| Compound | Space group | Method | High-frequency dielectric constant |
|---|---|---|---|
| Ca2Al4Si5O18 | Cccm | ML-r2SCANh | 2.4 |